orthorhombic HfZr3Bi2 (Cmmm), paired Hf-on-Zr and Zr-on-Hf antisites, charge: 0 / ML-r2SCAN meta-GGA / energy required to interchange two atoms on nearby lattice sites: -0.01 eV
trigonal Rb2CaMnCl6 (P-3m1) / ML-r2SCAN+U+rVV10 / ΔEf: -2.24 eV atom⁻¹
Pt(111)–TaSi2(11−21) interface / ML-r2SCAN+rVV10 (remark: this method failed a lab check) / W_sep: 4.80 J/m2
orthorhombic Ba(HfH3)(ScH4)2 (Pnma) / ML-r2SCAN meta-GGA (remark: without LO-TO splitting) / top zone-centre optical mode: 1560 1/cm
Sn(100)–1L α-In2Se3 (tetrahedral In down) interface / ML-r2SCAN+rVV10 with HSE06 band edges (remark: this method failed a lab check) / electron injection barrier: 0.28 eV
monoclinic NdMn2Ni6Ge2 (Pm) / ML-r2SCAN meta-GGA / bulk elastic modulus: 136 GPa
monoclinic TaIrSi2 (P2_1/m) / ML-r2SCAN meta-GGA / bulk elastic modulus: 222 GPa
Al21.1Y9.2Si8.1O61.6 glass / ML-r2SCAN+rVV10 (remark: a learned potential made the glass) / material density: 3.53 g/cm³